Surrogate-model predictions

ML-estimated r2SCAN+rVV10 predicts that Pm-3m Sc3InN(110) on P63/m Nb3Te4(10-10) has a separation work of 1.66 J/m². ML-estimated r2SCAN+rVV10 gives TaN(10-11) (P-62m)/Nb(110) a separation work of 4.15 J/m².